Learned estimates of DFT results (not simulated directly).

crystal, theory, density [g/cm³]
Al20.3Si18.7O47.6N13.4 glass, an ML model of a learned potential, 2.73
Si24.8Sr12.8O62.4 glass, an ML model of a learned potential, 3.09
amorphous Si50Ta25Sc25 oxide, an ML model of a learned potential, 3.92
Si34.3Y3.4O39.2N23 glass, an ML model of a learned potential, 2.85
"germanium-arsenic-selenium-sulfur glass (13 at.% Ge, 15 at.% As, 10 at.% Se and 62 at.% S)", an ML model of a learned potential, 2.75
amorphous La62Si32Ti6 oxide, an ML model of a learned potential, 5.12
"gallium-germanium-sulfur glass (17 at.% Ga, 27 at.% Ge and 56 at.% S)", an ML model of a learned potential, 3.39
"gallium-tellurium-selenium glass (10 at.% Ga, 27 at.% Te and 63 at.% Se)", an ML model of a learned potential, 4.80
"silicon-selenium-sulfur glass (24 at.% Si, 62 at.% Se and 14 at.% S)", an ML model of a learned potential, 3.02
amorphous Si86Ce11Al3 oxynitride with 38% N, an ML model of a learned potential, 2.91
amorphous Si56Mg30Sr14 oxynitride with 5% N, an ML model of a learned potential, 2.89
"gallium-germanium-selenium glass (56 at.% Ga, 11 at.% Ge and 33 at.% Se)", an ML model of a learned potential, 4.72
"platinum-germanium-antimony-tellurium glass (35 at.% Pt, 31 at.% Ge, 9 at.% Sb and 25 at.% Te)", an ML model of a learned potential, 5.30
"germanium-silicon-tellurium glass (27 at.% Ge, 8 at.% Si and 65 at.% Te)", an ML model of a learned potential, 5.04
Al13.4Ta9.9La8.5Si3.5O64.7 glass, an ML model of a learned potential, 5.46
Mg38.8Ge8Y3O32.1N18.1 glass, an ML model of a learned potential, 3.33
Y25.1Si7.9Ti4.5O62.5 glass, an ML model of a learned potential, 4.53
"germanium-selenium-sulfur glass (31 at.% Ge, 60 at.% Se and 9 at.% S)", an ML model of a learned potential, 3.75
"silicon-arsenic-selenium glass (6 at.% Si, 37 at.% As and 57 at.% Se)", an ML model of a learned potential, 4.02
"germanium-silicon-arsenic-selenium glass (16 at.% Ge, 25 at.% Si, 13 at.% As and 46 at.% Se)", an ML model of a learned potential, 3.76
Mg23Si18O59 glass, an ML model of a learned potential, 2.68
amorphous Al49Si45Ti6 oxynitride with 26% N, an ML model of a learned potential, 2.80
amorphous Ta59Sr20Si17Sc4 oxide, an ML model of a learned potential, 5.86
Si20.4Sc15.2Al1.5O56.5N6.3 glass, an ML model of a learned potential, 2.93